Estimates for ideal, clean interfaces

pyrite-type PdSb2(111) covered by TiSi2(001) [Fddd] / surrogate r²SCAN+rVV10 / work of interfacial separation: 2.8 J/m^2
bcc V(100) covered by tetragonal Mo5Si3(100) / surrogate r²SCAN+rVV10 / work of interfacial separation: 4.9 J/m^2
Ba(110) in contact with Li2CO3(001) / surrogate r²SCAN+rVV10 (remark: this method failed a lab check: a work of adhesion's change between two substrates) / work of separation (WoS): 0.6 J/m^2
trigonal SiTe2(01-11) covered by C15 YPt2(100) / surrogate r²SCAN+rVV10 / work of interfacial separation: 2.3 J/m^2